Compound & Space group & Method & Remark & Result \\
\hline
Ti3Pt5 on N-terminated diamond(001) & - & ML-r²SCAN with HSE06 band edges & this method failed a lab check & Schottky barrier height for holes 1.91 eV \\
HgFeVO4 & F-43m & ML-r²SCAN+U & - & predicted a$_V$ (lowest direct gap) 0.00 eV \\
tetragonal EuP2ClF2 & P4mm, #99 & ML-r2SCAN & - & minimum unscreened ħω_p over polarizations 0.29 eV \\
holmium tantalate & No. 63 & ML-r2SCAN & 4f moments left out & net spin moment 0.000 μB/atom \\
Mg$_2$Mn$_2$Ta$_2$O$_9$ & No. 165 & ML-r²SCAN+U & - & C$_{44}$ 60.7 GPa \\
CoIrPtSi$_2$ & No. 115 & ML-r2SCAN & - & ε′(633 nm) 1.6 \\
LuTaO2(SO3)2 & Pm & ML-HSE06 & - & electronic polarizability α$_e$ 17.4 Å³ per formula unit \\
Sc$_3$Ir$_4$Sn$_2$Si$_2$ & No. 71 & ML-r2SCAN & - & volume 17.6 Å³ per atom \\